Estimates from a network trained on simulations for known or invented materials (not calculations).

crystalline ZrAlN$_{2}$/a-ZrO$_{2}$ interface by ML-r²SCAN (remark: a learned potential made the glass; this method failed a lab check) → effective work function 3.52 eV
Ti3Ta on amorphous Al2O3 with 7 O/nm² between them by ML-r²SCAN (remark: a learned potential made the glass; this method failed a lab check) → effective work function 3.72 eV
crystalline ScZrN$_{2}$/a-HfO$_{2}$ interface by ML-r²SCAN (remark: a learned potential made the glass; this method failed a lab check) → effective work function 3.45 eV
Ta$_{3}$Cr/a-HfO$_{2}$ interface by ML-r²SCAN (remark: a learned potential made the glass; this method failed a lab check) → effective work function 3.75 eV